Neural-network predictions.

ML-r2SCAN with spin–orbit coupling run on K2RbV2H3O8 in Cm finished: conduction spin splitting coefficient α = 0.0547 eV Å
ML-r2SCAN with spin–orbit coupling run on K2LaAcSe4 in P2/m finished: conduction spin splitting coefficient α = 0.0000 eV Å